In place of calculations or measurements, all entries below give a machine-learned model's estimate of what the named method would yield. Some random noise has been added.

The ML-predicted r2SCAN data give the segregation energy (dopant energy at the best interface site minus that inside the semiconductor) for F at an interstitial site where Ag3Sn (relaxed from COD 9011118) meets Si(001) (remark: an idealized interface) as about -1.62 eV.
For the Ti_i defect where NbGe2 meets Si(001) (remark: an idealized interface), the energy of segregation (dopant at the optimal interface site minus dopant in the semiconductor) expected from ML-predicted r2SCAN is -1.95 eV.
This section concerns SiC(110) (zinc blende structure) covered first with 7.5 atoms of Ti per square nanometre and then with Au(111) (remark: this method failed its lab check), whose work of separation (relaxed separated slabs minus the joined interface, per unit area, with the impurity on its preferred side) in ML-predicted r2SCAN+rVV10 is 3.5 J/m².
Result for the W interstitial sitting between the TiAl2 film and the Si(001) surface (remark: an idealized interface), ML-predicted r2SCAN level, interface segregation energy (lowest-energy interface site minus semiconductor bulk site): -2.5 eV.
ML-predicted r2SCAN+rVV10 predicts the relaxed work of separation (cost per unit area of detaching the film, with the impurity on the more favourable face) for TaN-ended Ta2N(-12-11) (ε-Fe2N structure) coated with Ag(111), with 1.2e15 F atoms per square centimetre at the boundary (remark: this method has passed no lab check, and failed one on pairs that react) to be about 0.7 J/m2.
For O substituting for F and Si occupying one F site on neighbouring sites in fluorite CaF2, we find the ML-predicted HSE06 pair dissociation energy (energy needed to split the neutral pair into isolated neutral defects) to be 3.5 eV.
Based on ML-predicted r2SCAN, the interface segregation energy (referenced to the dopant inside the semiconductor, negative if the best interface site attracts it) for F at an interstitial site located at the Si(001)/Y5Ge3 (Mn5Si3 type) boundary (remark: an idealized interface) is estimated at -1.47 eV.
Checked the ML-predicted r2SCAN+rVV10 impurity-modified work of separation for the K(110)/B-ended Ta2B(001) (CuAl2 structure) boundary decorated with Cl at a dose of 1.2e15 cm^-2 (remark: this method has passed no lab check, and failed one on pairs that react) and got 0.4 J/m2.
The ML-predicted r2SCAN value of the segregation energy for an interface between ZrSi2 (C49) and SiGe(001) containing the F interstitial (remark: an idealized interface) is -0.99 eV.
For the dopant segregation energy (positive if the dopant prefers the semiconductor interior to every interface site) of the Sb_Si substitutional defect at the amorphous HfO2/Si3Ge(001) interface (remark: an idealized interface; a learned potential made the glass), ML-predicted r2SCAN yields -0.4 eV.
Next is the 1NN complex of the S-on-Sb substitution with Ru on the Ga sublattice in GaSb, where ML-predicted HSE06 puts the pair stabilization energy (energy saved by combining two neutral defects into a neutral complex) at 0.5 eV.
Going by ML-predicted HSE06, the neutral-state binding energy for CeO2 (Fm-3m) with interstitial Ru sitting right next to a single Mn interstitial should be 0.83 eV.
Next is an interstitial Ni atom and one Pd atom in an interstitial position in adjacent positions in the SiGe (F-43m) lattice (remark: all defects neutral), where ML-predicted HSE06 puts the defect-defect binding energy at 0.7 eV.
Result for the Li(110)/anti-CdI2-type Ta2C(0001) junction incorporating 4.6 atoms of H per square nanometre (remark: this method has passed no lab check, and failed one on pairs that react), ML-predicted r2SCAN+rVV10 level, interfacial work of separation: 2.2 J/m2.
Evaluating the relaxed work of separation for Mo(110) bonded to ε-TaN-type TaN(11-20) with an amount of F equivalent to 0.75 ML in between (remark: this method has passed no lab check, and failed one on pairs that react) with ML-predicted r2SCAN+rVV10 gives 0.5 J/m².
In the case of the nearest-neighbour pair of one Au atom in place of a host Ce atom and Au substituting for Ce in CeO2, the complex binding energy (sum of the two neutral formation energies minus that of the neutral pair) from ML-predicted HSE06 is 0.24 eV.
For a system consisting of substitutional S on the F site and Cr occupying one Ca site side by side in fluorite CaF2, the ML-predicted HSE06 binding energy (neutral pair relative to its separate neutral parts, positive if bound) is 6.9 eV.
